Approximate values: calculated results with some random noise added.

With the approximate r²SCAN+rVV10 with HSE06 band edges functional, the Schottky barrier height for holes for Fm-3m YSb(100) on P4/nmm PrOI(001) (remark: this method failed a lab check: a barrier's change between two metals on one substrate; 4f levels left out) works out to 3.3 eV.
We report the approximate r²SCAN with HSE06 band edges Schottky barrier height for holes for V2Ga5/ZnO(0001) (remark: this method failed its lab check) as about 2.31 eV.
As for monolayer WSi2N4 on MoSi2(110) (remark: this method failed a lab check: a barrier's change between two contacts, against spectra), the Schottky barrier height for holes with approximate r²SCAN+rVV10 with HSE06 band edges comes out at 1.7 eV.
With approximate r²SCAN+rVV10 with HSE06 band edges, the Schottky barrier height for holes for a NbIr3(111) [Pm-3m] contact to MgB9N(0001) [R-3m] (remark: this method failed a lab check: a barrier's change between two metals on one substrate) is 0.51 eV.
For Ta2Co on β-Ga2O3(001) (remark: this method failed its lab check), the Schottky barrier height for holes expected from approximate r²SCAN with HSE06 band edges is 3.78 eV.
The approximate r²SCAN with HSE06 band edges prediction for the Schottky barrier height for holes of crystalline HfNb on amorphous ZrO2 with 7 O/nm² between them (remark: a learned potential made the glass; doubtful) is about 4.77 eV.
The approximate r²SCAN with HSE06 band edges functional places the Schottky barrier height for holes for Pt2Sn3/CdZnTe2(110) (remark: this method failed its lab check) at 0.71 eV.
For PtGe/ZnO(000-1) (remark: this method failed its lab check), approximate r²SCAN with HSE06 band edges gives the Schottky barrier height for holes as about 1.5 eV.
At the approximate r²SCAN with HSE06 band edges level, the Schottky barrier height for holes for largely disordered Zn3La on amorphous ZrO2 (remark: a learned potential made the glass; doubtful) is 4.33 eV.
In approximate r²SCAN+rVV10 with HSE06 band edges, the Schottky barrier height for holes associated with P4/mmm MnIr(112) on Cmcm CaPtO3(110) (remark: this method failed a lab check: a barrier's change between two metals on one substrate) is about 1.42 eV.
Our approximate r²SCAN+rVV10 with HSE06 band edges estimate of the Schottky barrier height for holes for a ZrSiS(001) [P4/nmm] contact to GeO2(100) [P42/mnm] (remark: this method failed a lab check: a barrier's change between two metals on one substrate) is 3.43 eV.
The approximate r²SCAN with hybrid band edges value of the valence band discontinuity (barrier for holes) for a-Si0.7P0.3O2.15 on top of ML WSe2 (remark: a learned potential made the glass; this method failed its lab check) is 5.08 eV.
Q: What is the approximate r²SCAN+rVV10 with HSE06 band edges Schottky barrier height for holes for a PdSb2(100) [Pa-3] contact to MgF2(100) [P42/mnm] (remark: this method failed a lab check: a barrier's change between two metals on one substrate)? A: 6.05 eV.
Property: Schottky barrier height for holes; system: V2C on diamond(001) (remark: this method failed its lab check); approximate r²SCAN with HSE06 band edges value: about 1.5 eV.
The entry for NbGe2/AlGaSb2(001) (remark: this method failed a lab check: a barrier's change between two contacts on one III–V crystal; this method failed a lab check: a barrier's change between two nitrides or other such compounds on Si or Ge) records the approximate r²SCAN with HSE06 band edges Schottky barrier height for holes as 0.1 eV.
The predicted Schottky barrier height for holes for Cr3Ge/GaN(0001) (remark: this method failed its lab check), using approximate r²SCAN with HSE06 band edges, is about 2.89 eV.
Note that the approximate r²SCAN+rVV10 with HSE06 band edges Schottky barrier height for holes for a V6C5(0001) [P3112] contact to CaB2O4(101) [Pbcn] (remark: this method failed a lab check: a barrier's change between two metals on one substrate) is about 3.75 eV.
Approximate r²SCAN+rVV10 with HSE06 band edges predicts the Schottky barrier height for holes for ML MoSe2/W(111) (remark: this method failed a lab check: a barrier's change between two contacts, against spectra) to be 0.90 eV.
